Neural-network predictions for known or invented materials (not calculations)

ML-r2SCAN+D4 run on CdP2N2F10Cl4 [P21/c] finished: estimated bandgap = 4.00 eV